The following values are all machine-learning estimates of the named functional's results, rather than calculations or measurements. Some random noise has been added.

This section concerns the nearest-neighbour pair of substitutional F on the As site and one H atom in an interstitial position in zinc-blende AlAs (remark: all defects neutral), whose defect-defect binding energy in ML-predicted HSE06 is about 2.5 eV.
For a system consisting of the F-on-As substitution and Cl on the As sublattice side by side in zinc-blende BAs, the ML-predicted HSE06 defect-pair binding energy (all species neutral, positive for attraction) is 1.53 eV.
Next is a defect pair in MoS2 (P63/mmc) with Ru substituting for Mo next to the Co_i defect, where ML-predicted HSE06 puts the neutral-pair binding energy at 1.07 eV.
ML-predicted HSE06 predicts the binding energy (separated minus paired, all defects neutral) for substitutional In on the Ga site with Al at an interstitial site as its nearest neighbour in zinc-blende GaP to be 0.6 eV.
Q: What is the ML-predicted HSE06 pair stabilization energy (energy saved by combining two neutral defects into a neutral complex) for a pair of adjacent defects in WSe2 (P63/mmc) comprising Cl substituting for Se and the B_i defect? A: 1.9 eV.
We consider substitutional Ru on the Sr site and the Ru interstitial in adjacent positions in the SrTiO3 (I4/mcm) lattice, for which the ML-predicted HSE06 defect-pair binding energy (all species neutral, positive for attraction) is 2.8 eV.
With the ML-predicted HSE06 functional, the complex binding energy (sum of the two neutral formation energies minus that of the neutral pair) for an extra Co atom between lattice sites and a single Sc vacancy in adjacent positions in the Sc2O3 lattice works out to 9.22 eV.
